Sc6La3Cs3GeTe14 in Cmm2, #35 / ML-r2SCAN meta-GGA / predicted band gap: 0.1 eV
N-terminated δ-MoN-structured MoN (11−20)/Ir (001) interface / ML-r2SCAN+rVV10 (remark: this method failed a lab check) / work of separation: 3.1 J/m²
Fm-3m ErSb(100) on Pca21 CoAsS(010) / ML-r2SCAN+rVV10 with HSE06 band edges (remark: this method failed a lab check; 4f levels left out) / electron barrier: 0.7 eV
C (111) (diamond type)/Rh (001) interface / ML-r2SCAN+rVV10 with HSE06 band edges / electron barrier: 4.0 eV
(110) Rh3NiGa8Al2Np2 surface in P4/mmm, #123 / ML-r2SCAN meta-GGA / work function: 4.2 eV
CaGe(PO4)2 in C2/m, (100) surface / ML-r2SCAN meta-GGA / surface energy: 1.0 J/m²
GaAs0.5625Sb0.4375/Ge on Ge(110) / ML-HSE06 with spin–orbit coupling (remark: this method failed a lab check) / hole barrier from the first layer into the second: 0.0 eV
amorphous Sb57Al39Ti4 oxide / an ML model of a learned potential / density: 4.1 g/cm³
(110) TiGe surface in Pnma, #62 / ML-r2SCAN meta-GGA / work function: 4.0 eV
Ca3Zr3Zn3SnO14 in R-3m / ML-r2SCAN meta-GGA / mean lattice thermal conductivity with one isotope of each element at 300 K by the Boltzmann equation in r2SCAN: 4 W/(m K)
AgGe64 in R-3m / ML-r2SCAN meta-GGA / shear modulus: 46 GPa
GeZr7O16 in Cmmm / ML-HSE06 hybrid DFT / formation energy: -3.3 eV per atom